Approximate values: calculated results with some random noise added.

The value we adopt for the approximate r2SCAN (VASP, relaxed) ΔΦ_Bn of B substituting for Si in plane 2 (site 1, 4 Si neighbors) at the a-Zr₀.₅₀Si₀.₅₀/Si interface, sample 3 is 0.16 eV.
With approximate r2SCAN+rVV10 with HSE06 band edges, the ΔE_c (ZrO₂ relative to KHoS₂) for ferroelectric orthorhombic ZrO₂(110) grown on rhombohedral KHoS₂(101̄4) (remark: 4f levels left out) is 0.20 eV.
Applied to Pd migration by the vacancy mechanism in Ag (Fm-3m, fcc, on Ag's site, paired with a vacancy of Ag), approximate DFT-r2SCAN gives the highest solute-jump saddle-point energy E_sp as 1.13 eV.
When PtTeS on CdPSe3 is treated with approximate r2SCAN+rVV10 with HSE06 band edges, the ΔE_c (PtTeS relative to CdPSe₃) is about -1.29 eV.
The approximate DFT-r2SCAN functional places the metastable E(2-/3-) - E_VBM for Ge substituting for Si neighboring a Si monovacancy in beta-Si₃N₄ (remark: Ge_Si–v_Si can rearrange into a lower defect) at about 2.23 eV.
The table lists the approximate DFT-r2SCAN highest solute-jump saddle-point energy E_sp for Sn migration by the vacancy mechanism in HfO2 (Pca21, polar orthorhombic, on Hf's site, paired with a vacancy of Hf, charge -4) (remark: The r2SCAN search in the smaller supercell gave a path whose top lies 0.5 eV above this path's highest saddle in that same cell; The r2SCAN search in 96 sites also met a path whose top is at only about 2.2 eV) as about 2.15 eV.
Approximate DFT-HSE06 predicts the metastable E_CBM - E(+/0) for F substituting for C neighboring N substituting for C in 4H-SiC (P6₃mc, No. 186) to be about 1.16 eV.
The entry for the amorphous Ti₀.₃₃(Si,Ge)0.67 contact to Si₀.₅Ge₀.₅ with Ge replaced by Ga at film site 6 (neighbouring atoms 3 Ti, 1 Ge and 2 Si, sample 3) records the approximate r2SCAN (Ansatz, unrelaxed, k points: 4) ΔΦ_Bn as about 0.0 eV.
Applied to the PtPb₄–4H-SiC(0001̄) interface (remark: this method failed its lab check), approximate r2SCAN with HSE06 band edges gives the hole Schottky barrier as about 2.04 eV.
